Q: What does ML-r2SCAN meta-GGA give for CaTi2Mn in F-43m?
A: The rigidity modulus is 24.5 GPa.

Q: What does ML-r2SCAN+rVV10 give for Cs<sub>2</sub>SiCl<sub>6</sub> in Fm-3m?
A: The rigidity modulus is 8.4 GPa.

Task: estimate the ML-r2SCAN meta-GGA result for AgGaSiS<sub>4</sub> in I-4.
Answer: rigidity modulus 21.2 GPa

Q: What does ML-r2SCAN meta-GGA give for V<sub>3</sub>FePt<sub>2</sub>Rh<sub>2</sub> in I4/mmm?
A: The rigidity modulus is 105 GPa.

Q: What does ML-r2SCAN meta-GGA give for Pt<sub>3</sub>Au in Pm-3m?
A: The rigidity modulus is 51 GPa.

Task: estimate the ML-r2SCAN meta-GGA result for KAg2Au3 in P6/mmm.
Answer: rigidity modulus 28.2 GPa

Task: estimate the ML-r2SCAN+U result for Li9LaGa2Fe8As12O48 in C2.
Answer: rigidity modulus 41.6 GPa

Task: estimate the ML-r2SCAN meta-GGA result for Ba4Nb6O13 in I4/mmm.
Answer: rigidity modulus 90 GPa